Machine-learning estimates, not calculations

When the Ba_Hf substitutional defect and a single Cu interstitial side by side in HfO2 in Pca21 is calculated with surrogate HSE06, the complex binding energy, Ba_Hf(-2) + Cu_i(+1) → Ba_Hf–Cu_i(-1) is 0.66 eV. When a lithium atom at an interstitial site beside niobium on the silicon site in α-quartz SiO2 is calculated with estimated HSE06, the binding energy (positive if they attract) (between neutral defects) is 3.11 eV. When a nearest-neighbor pair of yttrium at an aluminum site and manganese substituting for aluminum in wurtzite AlN is calculated with surrogate HSE06, the association energy for Mn_Al(0) + Y_Al(0) → Mn_Al–Y_Al(0) is 0.21 eV. We ran estimated HSE06 on a complex of Ca replacing a C atom and a Fe_i interstitial in 4H-SiC and found that its neutral complex dissociation energy is 2.33 eV. We ran estimated HSE06 on a nearest-neighbor pair of a K atom at an interstitial site and an Al atom occupying a Si site in silicon and found that its binding energy of the neutral pair is 1.73 eV. We ran estimated HSE06 on a nearest-neighbor pair of I replacing an O atom and Ca on the Ge site in quartz-type GeO2 and found that its defect-pair binding energy for Ca_Ge(-2) + I_O(+1) → Ca_Ge–I_O(-1) is 2.56 eV. When a complex of O at an interstitial site and Mg at a site normally held by Hf at nearest-neighbour separation in Hf0.5Zr0.5O2 in hafnia's polar orthorhombic form, with Hf and Zr in alternate (001) planes is calculated with surrogate HSE06, the equilibrium binding energy at the host's own trapped hole's level is 0.55 eV. When a nearest-neighbor pair of Zn substituting for In and an Y_In substitution in cubic In2O3 is calculated with ML-predicted HSE06, the binding energy (positive if they attract) (between neutral defects) is 0.16 eV.